A fitted model's guesses for known or invented materials (not simulated directly).

Within ML-r²SCAN, PdNb₃Cr₃AlTe (I4̄m2, No. 119) is found to have a bulk modulus B0 of 148 GPa.